# ML estimates for known or invented materials (not calculations)

At the ML-r2SCAN+rVV10 level, SrY2Si12Se31 in P21 shows a Debye temperature of the mean phonon frequency of 374 K.
According to ML-r2SCAN+rVV10, Fe₂Se₃Sr in R3 has a Debye temperature of the mean phonon frequency of 274 K.
At the ML-r2SCAN+rVV10 level, SbSi in C2/m shows a Debye temperature of the mean phonon frequency of 412 K.
At the ML-r2SCAN meta-GGA level, Na₅O₄PaTe in P4/nmm shows a Debye temperature of the mean phonon frequency of 454 K.
At the ML-r2SCAN+rVV10 level, Cu₂LiS₄Sn in I-42m shows a Debye temperature of the mean phonon frequency of 412 K.
At the ML-r2SCAN meta-GGA level, Ca2Al6O11 in Cm shows a Debye temperature of the mean phonon frequency of 872 K.
According to ML-r2SCAN+rVV10, Sb₂Y₃ in R-3m has a Debye temperature of the mean phonon frequency of 233 K.
At the ML-r2SCAN meta-GGA level, NaSSeY in R3m shows a Debye temperature of the mean phonon frequency of 309 K.
According to ML-r2SCAN+U, Ba8Ta2Cr2Co3O20 in P-1 has a Debye temperature of the mean phonon frequency of 562 K.
At the ML-r2SCAN+U level, Cu₂₄Fe₃Mg₂Nb₂O₂₃ in P-1 shows a Debye temperature of the mean phonon frequency of 559 K.
At the ML-r2SCAN meta-GGA level, Li4Ca(BO3)2 in Pnnm shows a Debye temperature of the mean phonon frequency of 971 K.
According to ML-r2SCAN+rVV10, Ce₂GeI₂ in R-3m has a Debye temperature of the mean phonon frequency of 189 K.
At the ML-r2SCAN+U level, CrIn₂O₆Sb in I-4 shows a Debye temperature of the mean phonon frequency of 636 K.
According to ML-r2SCAN meta-GGA, C₃₂H₄₀N₂S₂ in P-1 has a Debye temperature of the mean phonon frequency of 2153 K.
According to ML-r2SCAN+rVV10, Sr6SeS5 in C2/m has a Debye temperature of the mean phonon frequency of 297 K.
At the ML-r2SCAN meta-GGA level, Ta2RhIrSn2 in Pm shows a Debye temperature of the mean phonon frequency of 300 K.
According to ML-r2SCAN+rVV10, K6TlCd9Bi2Br31 in P-1 has a Debye temperature of the mean phonon frequency of 178 K.
At the ML-r2SCAN+rVV10 level, As₆Ga₂H₁₂O₁₄Sr₃ in P1 shows a Debye temperature of the mean phonon frequency of 1285 K.
At the ML-r2SCAN meta-GGA level, Ge₂HfMg₂O₁₀Sn in C2/m shows a Debye temperature of the mean phonon frequency of 760 K.
According to ML-r2SCAN+rVV10, Be₂MgSSe₂ in Cmc2₁ has a Debye temperature of the mean phonon frequency of 572 K.
At the ML-r2SCAN+rVV10 level, BiLaSe₃ in R3m shows a Debye temperature of the mean phonon frequency of 210 K.
At the ML-r2SCAN+rVV10 level, S₂₆TaTi₆V₇ in P-3 shows a Debye temperature of the mean phonon frequency of 463 K.
According to ML-r2SCAN meta-GGA, Bi₂O₉SrTa₂ in C2 has a Debye temperature of the mean phonon frequency of 601 K.
At the ML-r2SCAN+U level, Ni₅O₁₅Sr₆ in R32 shows a Debye temperature of the mean phonon frequency of 651 K.
According to ML-r2SCAN+rVV10, Br₁₈Na₆Nb₂Zr in P1 has a Debye temperature of the mean phonon frequency of 224 K.
At the ML-r2SCAN meta-GGA level, Cu₂O₄Ra in I4₁/a shows a Debye temperature of the mean phonon frequency of 638 K.
According to ML-r2SCAN meta-GGA, CaLaCd2O8 in I-4 has a Debye temperature of the mean phonon frequency of 545 K.
At the ML-r2SCAN meta-GGA level, GeHf₈P₇Rh₈ in P4/nmm shows a Debye temperature of the mean phonon frequency of 366 K.
At the ML-r2SCAN+rVV10 level, F₆HfNa₂ in R-3 shows a Debye temperature of the mean phonon frequency of 497 K.
At the ML-r2SCAN+rVV10 level, RaBAlS4 in P4/nbm shows a Debye temperature of the mean phonon frequency of 548 K.
According to ML-r2SCAN meta-GGA, BiMgO₄Sc in Imma has a Debye temperature of the mean phonon frequency of 613 K.
At the ML-r2SCAN meta-GGA level, BaHfMg₃N₄ in Cm shows a Debye temperature of the mean phonon frequency of 662 K.